Machine-learning estimates, not calculations

According to ML-estimated r2SCAN+rVV10, R-3m NaYS2(10-14) on F-43m ZnS(110) has a work of separation of 0.69 J/m². According to ML-estimated r2SCAN+rVV10, a film of hexagonal YCu₅(101̄0) on monoclinic As₂Te₃(001) (remark: this method failed a lab check: work of separation) has a work of separation of 2.2 J/m². At the ML-estimated r2SCAN+rVV10 level, Cmcm ScGe(010) on F-43m GaAs(110) (remark: this method failed a lab check: work of separation) shows a work of separation of 1.38 J/m². According to ML-estimated r2SCAN+rVV10, P63/mmc C(0001) on P63/mmc Ti2GaN(0001) has a work of separation of 2.18 J/m². At the ML-estimated r2SCAN+rVV10 level, a film of rhombohedral Sb(0001) on cubic LaCd(100) shows a work of separation of 1.99 J/m². According to ML-estimated r2SCAN+rVV10, Im-3m V(110) on Fm-3m MnO(100) (remark: this method failed a lab check: work of separation) has a work of separation of 2.47 J/m². At the ML-estimated r2SCAN+rVV10 level, a film of hexagonal Pm(0001) on InSe(0001) [P6̄m2] (remark: this method failed a lab check: work of separation) shows a work of separation of 1.88 J/m². At the ML-estimated r2SCAN+rVV10 level, a film of cubic TiC(100) on body-centered tetragonal In(101) shows a work of separation of 1.58 J/m². At the ML-estimated r2SCAN+rVV10 level, a film of orthorhombic YGe₃(010) on anti-ThCr2Si2-type Gd₂BiO₂(103) shows a work of separation of 1.7 J/m². At the ML-estimated r2SCAN+rVV10 level, a film of tetragonal FeNi(100) on cubic ZnSe(110) (remark: this method failed a lab check: work of separation) shows a work of separation of 1.33 J/m². At the ML-estimated r2SCAN+rVV10 level, Pm-3n Nb3Te(110) on R-3m RbSmS2(10-14) (remark: this method failed a lab check: work of separation) shows a work of separation of 1.75 J/m². According to ML-estimated r2SCAN+rVV10, a film of cubic YSb(100) on chalcopyrite ZnSnSb₂(110) (remark: this method failed a lab check: work of separation) has a work of separation of 0.73 J/m². At the ML-estimated r2SCAN+rVV10 level, a film of hexagonal PtSn(101̄1) on NiAs-type RhTe(101̄1) shows a work of separation of 2.71 J/m². According to ML-estimated r2SCAN+rVV10, a film of cubic PbSe(100) on tetragonal PbTiO₃(210) has a work of separation of 0.85 J/m². At the ML-estimated r2SCAN+rVV10 level, a film of cubic Co₂MnSi(111) on tetragonal CuInSe₂(101) (remark: this method failed a lab check: work of separation) shows a work of separation of 2.3 J/m². According to ML-estimated r2SCAN+rVV10, a film of orthorhombic RuB₂(110) on tetragonal Cr₅B₃(101) has a work of separation of 4.65 J/m². According to ML-estimated r2SCAN+rVV10, the Nb₂O₅(110)/TiN(001) interface (remark: this method failed a lab check: a work of adhesion's change between two substrates) has a work of separation of 1.36 J/m². According to ML-estimated r2SCAN+rVV10, a film of trigonal Sm₂O₂S(0001) on PuBr3-type DyCl₃(021) has a work of separation of 0.73 J/m². According to ML-estimated r2SCAN+rVV10, a film of rhombohedral BaSiF₆(101̄0) on β-TeO₃(011̄2) has a work of separation of 0.64 J/m². According to ML-estimated r2SCAN+rVV10, the BaO-ended BaZrO₃(001)/La(111) interface (remark: this method failed a lab check: a work of adhesion's change between two substrates) has a work of separation of 1.09 J/m². According to ML-estimated r2SCAN+rVV10, the α-cristobalite-type SiO₂(001)/Sc(0001) interface (remark: this method failed a lab check: a work of adhesion's change between two substrates) has a work of separation of 3.24 J/m². According to ML-estimated r2SCAN+rVV10, a film of monoclinic ZrSe₃(001) on rhombohedral Sr₃P₂O₈(0001) has a work of separation of 0.3 J/m². At the ML-estimated r2SCAN+rVV10 level, a film of D03 Fe₃Al(100) on tetragonal ZnGeAs₂(100) (remark: this method failed a lab check: work of separation) shows a work of separation of 2.46 J/m². At the ML-estimated r2SCAN+rVV10 level, a film of tetragonal SrGa₄(112) on hexagonal WC(101̄0) shows a work of separation of 2.45 J/m².